Surrogate-model predictions

4H-SiC, nearest-neighbor pair of a Te_Si substitution and boron on the silicon site by ML-predicted HSE06 -> binding energy for B_Si(-1) + Te_Si(+1) → B_Si–Te_Si(0) 0.75 eV
monoclinic HfO2, Sr at a site normally held by Hf immediately neighbouring a single Be atom replacing Hf by ML-estimated HSE06 -> binding energy when E_F lies at the host's own trapped hole's level 1.07 eV
orthorhombic Si2N2O, C_N substitution paired with substitutional S on the N sublattice by ML-HSE06 -> binding energy (positive if they attract) (Fermi level at the valence band's top) -0.01 eV
InGaZnO4 in P2/m, In vacancy and B occupying one In site side by side, an ordered alloy by ML-estimated HSE06 -> binding energy (positive if they attract) (B_In(+1) + v_In(0) → B_In–v_In(+1)) 1.1 eV